# Surrogate-model predictions for materials that may not exist (not simulated directly)

With ML-r2SCAN meta-GGA, we obtain for an isolated Sn impurity in ω-Hf an E<sub>sol</sub> relative to the pure solute element of -0.74 eV. With ML-r2SCAN meta-GGA, we obtain for orthorhombic Mg<sub>5</sub>Se<sub>4</sub>Te (105) (space group No. 71) an ionization potential (IP) of 5.06 eV.